Estimates for ideal, clean interfaces

Within ML-r2SCAN+rVV10, Pm-3m PrMg(100) on R-3m Bi2Te2Se(0001) (remark: this method failed a lab check: work of separation) is found to have a work of separation of 1.9 J/m².
ScAlN2(100) (Pmc21) [wurtzite (11-20)]/Ba3As2O8(0001) (R-3m) was studied in ML-r2SCAN+rVV10, where its work of separation equals 0.91 J/m².
P63/mmc NiSb(10-10) on Cmcm ZrGe2(001) was studied in ML-r2SCAN+rVV10, where its work of separation equals 1.32 J/m².
Ag(100) (Fm-3m)/Sr3SnO(100) (Pm-3m) was studied in ML-r2SCAN+rVV10, where its work of separation equals 1.43 J/m².
Fm-3m Pd(110) on Fm-3m LaSb(100) was studied in ML-r2SCAN+rVV10, where its work of separation equals 2.75 J/m².
Within ML-r2SCAN+rVV10, Pnma TiSi(001) on P63/mmc Ho(0001) is found to have a work of separation of 3.13 J/m².
Ca2Si(100) (Pnma)/CdTe(100) (F-43m) was studied in ML-r2SCAN+rVV10, where its work of separation equals 1.12 J/m².
Cs2P3(111) (Fmmm)/Na2Te(111) (Fm-3m) was studied in ML-r2SCAN+rVV10, where its work of separation equals 0.26 J/m².
ZnSnP2(110) (I-42d)/CoF2(100) (P42/mnm) was studied in ML-r2SCAN+rVV10, where its work of separation equals 0.62 J/m².
Within ML-r2SCAN+rVV10, Cu3Ge(001) (Pmmn)/LuRh2(100) (Fd-3m) is found to have a work of separation of 3.11 J/m².
Within ML-r2SCAN+rVV10, Pnma Ni2Ge(001) on I41md NbP(101) is found to have a work of separation of 3.65 J/m².
ZrSe2(0001) (P-3m1)/ZnS(111)B (F-43m) was studied in ML-r2SCAN+rVV10, where its work of separation equals 0.35 J/m².
ScNi2(111) (Fd-3m)/GaSb(111)B (F-43m) was studied in ML-r2SCAN+rVV10 (remark: this method failed a lab check: work of separation), where its work of separation equals 2.68 J/m².
MoP(10-10) (P-6m2)/LaPd3(111) (Pm-3m) was studied in ML-r2SCAN+rVV10, where its work of separation equals 2.51 J/m².
ZrSi2(021) (Cmcm)/W(110) (Im-3m) was studied in ML-r2SCAN+rVV10, where its work of separation equals 4.05 J/m².
I4/mmm TiAl3(101) on R-3m KSmS2(0001) was studied in ML-r2SCAN+rVV10 (remark: this method failed a lab check: work of separation), where its work of separation equals 0.35 J/m².